Surrogate-model predictions

{"formula": "Cr5B3(101) covered by TaIr3(100)", "xc": "surrogate r2SCAN+rVV10", "interfacial work of separation [J/m²]": 5.88}
{"formula": "NaI(100) covered by IrGe4(0001)", "xc": "surrogate r2SCAN+rVV10", "remark": "this method failed a lab check: work of separation", "interfacial work of separation [J/m²]": 0.31}
{"formula": "TiN(001) coating on GaPO4(01−12) (berlinite structure)", "xc": "surrogate r2SCAN+rVV10", "remark": "this method failed a lab check: a work of adhesion's change between two substrates", "interfacial work of separation [J/m²]": 0.81}
{"formula": "RuAl(110) coating on NiSi2(110) (fluorite structure)", "xc": "surrogate r2SCAN+rVV10", "remark": "this method has passed no lab check, and failed one on pairs that react", "interfacial work of separation [J/m²]": 4.12}
{"formula": "triclinic HfZrO4(001) [baddeleyite (001)] covered by GeAsSe(001)", "xc": "surrogate r2SCAN+rVV10", "interfacial work of separation [J/m²]": 0.51}
{"formula": "Li2O(111) covered by TiAl3(001)", "xc": "surrogate r2SCAN+rVV10", "remark": "this method failed a lab check: work of separation", "interfacial work of separation [J/m²]": 0.81}
{"formula": "SmSF(001) covered by CaGeN2(001)", "xc": "surrogate r2SCAN+rVV10", "interfacial work of separation [J/m²]": 1.44}
{"formula": "Na2S(111) covered by AlAs(111)A", "xc": "surrogate r2SCAN+rVV10", "interfacial work of separation [J/m²]": 0.6}
{"formula": "KNbO3(010) covered by Sr3Sn2O7(100)", "xc": "surrogate r2SCAN+rVV10", "interfacial work of separation [J/m²]": 0.6}
{"formula": "Ba3In2O6(001) covered by Y2C3(100)", "xc": "surrogate r2SCAN+rVV10", "remark": "this method failed a lab check: work of separation", "interfacial work of separation [J/m²]": 1.27}
{"formula": "CuSbS2(001) covered by RbLaS2(10-14)", "xc": "surrogate r2SCAN+rVV10", "interfacial work of separation [J/m²]": 0.52}
{"formula": "Rh(111) covered by rock-salt NbN(100)", "xc": "surrogate r2SCAN+rVV10", "interfacial work of separation [J/m²]": 3.88}